Estimates for ideal, clean interfaces

film of P-31m Ta2N(0001) on Pm-3m Cu3Au(111)
functional: ML-r2SCAN+rVV10
work of separation W_sep: 4.24 J/m²